Estimates from a network trained on simulations for materials that may not exist.

ML-r²SCAN gives MnGa₂TeSe₃ [No. 15] an effective mass of electrons of 0.46 mₑ.
ML-r2SCAN+rVV10 gives K₅NaO₂Se [No. 123] an effective mass of electrons of 0.45 mₑ.
ML-r²SCAN gives SrMnBiF [No. 129] an effective mass of electrons of 2.05 mₑ.
ML-r2SCAN+rVV10 predicts that HgGa4Sb4Te [I-4] has an effective mass of electrons of 0.050 mₑ.